PbPr2SrO6 [R3, no. 146]; ML-DFT (r2SCAN) (remark: 4f levels left out); r2SCAN gap without the coupling 2.58 eV
ErScAg4B2O8 [P1]; ML-DFT (r2SCAN) (remark: 4f levels left out); r2SCAN gap without the coupling 1.29 eV
K3Bi2P3O12 [C2/c, no. 15]; ML-DFT (r2SCAN); r2SCAN gap without the coupling 4.52 eV
La2O2(SnN2) [P-3m1]; ML-DFT (r2SCAN); r2SCAN gap without the coupling 2.18 eV
MgBa2H6 [P-3m1, no. 164]; ML-DFT (r2SCAN); r2SCAN gap without the coupling 3.29 eV
Ca2MgTl3Br9 [P-3m1, no. 164]; ML-DFT (r2SCAN); r2SCAN gap without the coupling 4.24 eV
BeRb2GeO4 [I-4, no. 82]; ML-DFT (r2SCAN); r2SCAN gap without the coupling 4.70 eV
AlAg2NaF6 [R-3, no. 148]; ML-DFT (r2SCAN); r2SCAN gap without the coupling 2.92 eV
CuMnLiSr2O5 [P6322, no. 182]; ML-DFT (r2SCAN); r2SCAN gap without the coupling 1.22 eV
sodium hexachloroplumbate [R-3, no. 148]; ML-DFT (r2SCAN); r2SCAN gap without the coupling 2.12 eV
Mg2Cs3Cl7 [I4/mmm, no. 139]; ML-DFT (r2SCAN); r2SCAN gap without the coupling 5.54 eV
NbSc2KSe4 [Ama2, no. 40]; ML-DFT (r2SCAN); r2SCAN gap without the coupling 0.59 eV
Y6Sr7SeF30 [Pma2, no. 28]; ML-DFT (r2SCAN); r2SCAN gap without the coupling 4.74 eV
KNa4Br5 [Immm]; ML-DFT (r2SCAN); r2SCAN gap without the coupling 4.91 eV
SrZnOSe [P31]; ML-DFT (r2SCAN); r2SCAN gap without the coupling 2.53 eV
ThLiCsF6 [P-3, no. 147]; ML-DFT (r2SCAN); r2SCAN gap without the coupling 7.54 eV